ordered Na₁.₅K₀.₅O [Ibam, no. 72] was studied in ML-r2SCAN, where its electron effective mass equals 0.40 m_0.
Within ML-r²SCAN+rVV10, KCuZnTe₂ [I4̄m2, no. 119] is found to have an electron effective mass of 0.229 m_0.
Li2CrP2O7 [P21] was studied in ML-r²SCAN+U, where its electron effective mass equals 11.8 m_0.
Ba₂GeSe₄ [I4̄2m, no. 121] was studied in ML-r²SCAN+rVV10, where its electron effective mass equals 0.76 m_0.